All results below come from a machine-learned surrogate that estimates what the named method would give; none is a calculation or measurement. Some random noise has been added.

Q: What is the surrogate r2SCAN work of separation (relaxed, with the impurity staying on whichever surface gives the lower energy) for Rh(111) deposited over a sheet density of 2.4e14 C atoms per cm² on lithium niobate-type LiNbO3(11-20) (remark: not checked against measurements)? A: about 0.6 J/m².
What does surrogate r2SCAN give for the segregation energy (negative when the best interface site is more stable than a site inside the semiconductor) of the amorphous Lu0.8Ti0.2O1.6/Si(001) heterointerface hosting an extra Ag atom between lattice sites (remark: an idealized interface; a learned potential made the glass)? -0.9 eV.
In the surrogate HSE06 description of Ag on the Si sublattice and P at a site normally held by Si on neighbouring sites in SiGe (F-43m), the neutral-pair binding energy is about 1.0 eV.
In the surrogate r2SCAN description of a film of Ag(001) on Si-ended V3Si(111) (A15 structure) with O at a coverage of 0.21 ML at the interface (remark: not checked against measurements), the work of separation (relaxed separated slabs minus the joined interface, per unit area, with the impurity on its preferred side) is 1.03 J/m2.
Note that the surrogate HSE06 interstitial trapping energy (energy before capture minus energy after, neutral charge states throughout) for the vacancy-centred Bi4V cluster in germanium after capturing an interstitial Pt atom is 0.80 eV.
System: the P-on-Si substitution placed at the amorphous In0.9P0.1O1.6-on-Si(001) interface (remark: an idealized interface; a learned potential made the glass); functional: surrogate r2SCAN; dopant segregation energy: -1.1 eV.
